These notes report only estimates from a machine-learned model of what the named methods would give, not calculations or measurements. Some random noise has been added.

ML-estimated r²SCAN interfacial dopant segregation energy for the Pd interstitial in the interfacial region of TaNi₂/germanium(111) (remark: an idealized interface): -2.23 eV.
Based on ML-estimated r²SCAN, the dopant segregation energy for the dizirconium silicide/SiGe(110) heterointerface hosting the S_i defect (remark: an idealized interface) is estimated at about -2.63 eV.
For reference, the ML-estimated r²SCAN segregation energy (dopant energy at the best interface site minus that inside the semiconductor) for one Mn atom in an interstitial position at the buried interface of lanthanum dicarbide-covered silicon(001) (remark: an idealized interface) is -2.1 eV.
The dopant segregation energy obtained with ML-estimated r²SCAN for a substitutional Ga atom at the buried interface of Rh₂Ge (Co2Si type)-covered germanium(111) (remark: an idealized interface) is about -0.1 eV.
The value we adopt for the ML-estimated r²SCAN segregation energy (dopant energy at the best interface site minus that inside the semiconductor) of N on a host lattice site at the interface of germanium(001) with an overlayer of hafnium disilicide (C49) (remark: an idealized interface) is about -3.7 eV.
This section concerns the Ge-on-Si substitution at the boundary between silicon(001) and a film of Y₅Ge₃ (Mn5Si3 type) (remark: an idealized interface), whose interfacial segregation energy in ML-estimated r²SCAN is 0.1 eV.
Evaluating the best-site segregation energy for Sb substituting for Si at the amorphous Y₀.₆B₀.₄O₁.₅/silicon(001) interface (remark: an idealized interface; a learned potential made the glass) with ML-estimated r²SCAN gives -0.55 eV.
Checked the ML-estimated r²SCAN segregation energy (energy change on moving the dopant from inside the semiconductor to its most stable interface site) for interstitial Ni at the TiOs/silicon(111) interface (remark: an idealized interface) and got -1.75 eV.
With the ML-estimated r²SCAN functional, the energy of segregation (dopant at the optimal interface site minus dopant in the semiconductor) for the Fe interstitial placed at the ditantalum boride (relaxed from COD 1511330)-on-silicon(001) interface (remark: an idealized interface) works out to -2.0 eV.
Method: ML-estimated r²SCAN; property: segregation energy per atom (most stable interface position minus a position inside the semiconductor); structure: substitutional Mg located at the silicon(001)/Zr₅Pb₃ boundary (remark: an idealized interface); value: -2.61 eV.
Note on one Au atom in an interstitial position at the buried interface of Yb₃Ge₅ (AlB2 type with ordered vacancies)-covered silicon(111) (remark: an idealized interface): segregation energy (minimum dopant energy over interface sites minus its energy within the semiconductor) with ML-estimated r²SCAN is about -2.1 eV.
What does ML-estimated r²SCAN give for the dopant segregation energy of Al at a site normally held by Ge at the interface between palladium monogermanide (MnP type) and germanium(111) (remark: an idealized interface)? -1.1 eV.
Applied to the Mg_Si substitutional defect at the boundary between silicon(110) and a film of cadmium (remark: an idealized interface), ML-estimated r²SCAN gives the dopant segregation energy (best interface site relative to the semiconductor interior, negative if the interface is preferred) as about -1.80 eV.
As for yttrium monosilicide (CrB type) on SiGe(001) with an extra H atom between lattice sites at the interface (remark: an idealized interface), the segregation energy (energy change on moving the dopant from inside the semiconductor to its most stable interface site) with ML-estimated r²SCAN comes out at -1.3 eV.
What does ML-estimated r²SCAN give for the minimum segregation energy (interface minus semiconductor interior, at the most favourable site) of the CuAl/silicon(111) heterointerface hosting Mg at a site normally held by Si (remark: an idealized interface)? -2.5 eV.
The value we adopt for the ML-estimated r²SCAN segregation energy per atom (most stable interface position minus a position inside the semiconductor) of Al occupying one Ge site placed at the scandium monosilicide (CrB type)-on-germanium(110) interface (remark: an idealized interface) is -0.5 eV.
The entry for a single Nb interstitial at the buried interface of amorphous In₀.₉P₀.₁O₁.₆-covered silicon(001) (remark: an idealized interface; a learned potential made the glass) records the ML-estimated r²SCAN segregation energy (best interface site versus semiconductor bulk, negative values favour pile-up) as about 0.0 eV.
